ML-HSE predicts that the point defect N_{S} in mercury(II) sulfide [C2/c] (remark: further charges may be stable) has a transition level ε(+/0) measured from the VBM of 0.70 eV.
ML-r²SCAN predicts that Y₁₂Cu₅Al [Immm] has a predicted energy band gap of 0.00 eV.
ML-r²SCAN+rVV10 predicts that C11H11PSi2Sn [P-1] has a predicted energy band gap of 3.03 eV.
ML-r²SCAN+rVV10 gives a (001)-oriented RbLi₂PSe₄ surface [I4̄2m] an ionization energy of 5.19 eV.